Estimates, from a fitted model

For each compound: ML-estimated elastic constant C44 [GPa]; ML-estimated formation enthalpy [eV atom⁻¹]
Fe3Si7 is 128, -0.32
Nd0.96Y0.04 is 16.3, -0.05
LaTe0.376N0.564 is 38.8, -1.73
Fe0.16Ni0.84 is 122, -0.08
CoCS3 is 19.0, -0.20
Ne0.9W0.1 is 2.74, -0.94
LaB5.76Al0.24 is 104, -0.54
SMg2 (Fd-3m, No. 227) is 26.4, -1.06
Nb0.8Cr2.2 is 89, -0.01
KC3 is 4.74, 0.11
K2SrSb4O12 is 56, -1.98
CaF4 is 10.5, -2.44
Yb2Ta2Zn3O11 is 68, -2.93
aluminium vanadate (AlVO4) is 62, -2.80
CoN3 is 57, 0.52
Ca2Mn3Si3Ge is 63, -0.48